Estimates for ideal, clean interfaces

* Cmcm HfSi₂ (010) on an I4/mmm TiAl₃ (112) substrate: ML-estimated r²SCAN+rVV10 work of separation 3.6 J/m^2
* P4/mbm YB₄ (100) on a Fm-3m AgBr (100) substrate: ML-estimated r²SCAN+rVV10 (remark: this method failed a lab check: work of separation) work of separation 1.7 J/m^2